Estimated by a model fitted to DFT

Q: What does ML-r2SCAN+rVV10 give for the PdHg(101)/Fe2O3(0001) interface (remark: this method failed a lab check: work of separation)?
A: The interfacial work of separation is 1.39 J/m2.

Q: What does ML-r2SCAN+rVV10 give for the CuAlSe2(110)/PbTi3O7(001) interface?
A: The interfacial work of separation is 0.86 J/m2.

Task: estimate the ML-r2SCAN+rVV10 result for P4/nmm ZrSiS(001) on R-3m PdCoO2(0001).
Answer: interfacial work of separation 2.86 J/m2

Task: estimate the ML-r2SCAN+rVV10 result for Ag(001) bonded to MnP-structured NiSi(111) (remark: this method has passed no lab check, and failed one on pairs that react).
Answer: interfacial work of separation 2.18 J/m2

Q: What does ML-r2SCAN+rVV10 give for the Bi4Se3(0001)/InTe(111) interface?
A: The interfacial work of separation is 0.66 J/m2.

Q: What does ML-r2SCAN+rVV10 give for the Nb2C(201)/Ba2ZrO4(001) interface (remark: this method failed a lab check: work of separation)?
A: The interfacial work of separation is 1.17 J/m2.

Q: What does ML-r2SCAN+rVV10 give for the ScNi2(100)/AuSn4(010) interface?
A: The interfacial work of separation is 2.54 J/m2.

Q: What does ML-r2SCAN+rVV10 give for the Co2MnSn(100)/CrB(111) interface?
A: The interfacial work of separation is 4.61 J/m2.

Task: estimate the ML-r2SCAN+rVV10 result for Fm-3m RbCl(100) on Cc Cu2SiSe3(010).
Answer: interfacial work of separation 0.22 J/m2

Task: estimate the ML-r2SCAN+rVV10 result for the SrTl(110)/BaMoO3(110) interface.
Answer: interfacial work of separation 1.76 J/m2

Task: estimate the ML-r2SCAN+rVV10 result for the Pt2Si(112)/YCuO2(11-20) interface (remark: this method failed a lab check: work of separation).
Answer: interfacial work of separation 1.34 J/m2

Task: estimate the ML-r2SCAN+rVV10 result for the Cu(111)/InGaO3(10-10) interface (remark: this method failed a lab check: work of separation).
Answer: interfacial work of separation 1.22 J/m2

Task: estimate the ML-r2SCAN+rVV10 result for P6/mmm HfB2(10-11) on P63/mmc Mo2GaC(0001).
Answer: interfacial work of separation 4.91 J/m2

Task: estimate the ML-r2SCAN+rVV10 result for the Zn(0001)/NbAu2(10-11) interface.
Answer: interfacial work of separation 2.45 J/m2

Task: estimate the ML-r2SCAN+rVV10 result for the Pr(0001)/Sc3InN(110) interface.
Answer: interfacial work of separation 1.92 J/m2

Task: estimate the ML-r2SCAN+rVV10 result for the BP(110)/Ga2Se3(010) interface.
Answer: interfacial work of separation 0.92 J/m2

Task: estimate the ML-r2SCAN+rVV10 result for the PbBr2(001)/Ba2PCl(0001) interface.
Answer: interfacial work of separation 0.48 J/m2

Q: What does ML-r2SCAN+rVV10 give for the Li2S(110)/MgMoN2(10-12) interface?
A: The interfacial work of separation is 1 J/m2.

Q: What does ML-r2SCAN+rVV10 give for Cmcm CaTi2O4(010) on Pm-3m YZn(110)?
A: The interfacial work of separation is 2.11 J/m2.

Task: estimate the ML-r2SCAN+rVV10 result for Pm-3m TbZn(110) on Pm-3m LaSn3(110).
Answer: interfacial work of separation 1.97 J/m2

Task: estimate the ML-r2SCAN+rVV10 result for the FeAl6(111)/Os(0001) interface.
Answer: interfacial work of separation 4.45 J/m2

Q: What does ML-r2SCAN+rVV10 give for the SbI3(10-11)/CaO(100) interface?
A: The interfacial work of separation is 0.31 J/m2.

Task: estimate the ML-r2SCAN+rVV10 result for the RuB2(110)/Ag2ZnSnS4(001) interface (remark: this method failed a lab check: work of separation).
Answer: interfacial work of separation 1.09 J/m2

Q: What does ML-r2SCAN+rVV10 give for P63/mmc Co(0001) on Pm-3m TbZn(110)?
A: The interfacial work of separation is 3.38 J/m2.